Estimates for ideal, clean interfaces

Q: What does estimated r2SCAN+rVV10 give for Cmcm Y3Ge4(001) on P-6m2 MoP(10-11)?
A: The work of separation per unit area is 2.5 J/m².

Q: What does estimated r2SCAN+rVV10 give for Ti2O (0001) [P-3m1] with a Fe2B (001) [I4/mcm] overlayer?
A: The work of separation per unit area is 5.8 J/m².

Q: What does estimated r2SCAN+rVV10 give for Ho (0001) [P63/mmc] with an Y4C5 (100) [Pbam] overlayer?
A: The work of separation per unit area is 2.2 J/m².

Task: estimate the estimated r2SCAN+rVV10 result for R-3m HgIn(01-12) on Ibam Ba2ZnBi2(010) (remark: this method failed a lab check: work of separation).
Answer: work of separation per unit area 0.9 J/m²

Q: What does estimated r2SCAN+rVV10 give for TiO2 (101) (rutile structure) with a V (110) overlayer (remark: this method failed a lab check: a work of adhesion's change between two substrates)?
A: The interface separation energy is 3.2 J/m².

Task: estimate the estimated r2SCAN+rVV10 result for Zn2PN3 (100) [Cmc21] with a Be (10-11) [P63/mmc] overlayer (remark: this method failed a lab check: work of separation).
Answer: work of separation per unit area 1.7 J/m²

Task: estimate the estimated r2SCAN+rVV10 result for CaMg2Bi2 (0001) [P-3m1] with a K2PdCl4 (100) [P4/mmm] overlayer.
Answer: work of separation per unit area 0.5 J/m²

Q: What does estimated r2SCAN+rVV10 give for P4/nmm ZrS(001) on I41/amd TiO2(112) (remark: this method failed a lab check: work of separation)?
A: The work of separation per unit area is 0.7 J/m².